Read every value below as a machine-learned estimate of what the stated method would give, not as a calculation or measurement. Some random noise has been added.

The surrogate r²SCAN result for the interface segregation energy (lowest-energy interface site minus semiconductor bulk site) of one Ta atom in an interstitial position where Ta₂B meets Si(001) (remark: an idealized interface) is -2.3 eV.
Here the relaxed work of adhesion for the Mo(110)/pseudobrookite-type Ta₃N₅(110) interface with S at a coverage of 0.75 ML (remark: not checked against measurements) is given by surrogate r²SCAN as 0.3 J m⁻².
For Co on In's site next to Ta on In's site in zinc-blende InP (F-43m), we find the surrogate HSE binding energy (positive if they attract) (between neutral defects) to be about 0.1 eV.
We report the surrogate r²SCAN relaxed work of adhesion for the RuAl(110)/rock salt-type VC(001) interface with Mg impurities at 5.2e14 cm⁻² (remark: not checked against measurements) as 1.08 J m⁻².
Within the surrogate HSE approximation, the binding energy (neutral defects, energy cost of separating the pair) for a W interstitial defect next to a Pt interstitial defect (W_i–Pt_i) in monoclinic zirconium(IV) oxide takes the value about 0.7 eV.
Our surrogate HSE estimate of the binding energy (positive if they attract) (between neutral defects) for As on O's site next to interstitial Pd in HfO2 (Pca21) is 3.80 eV.
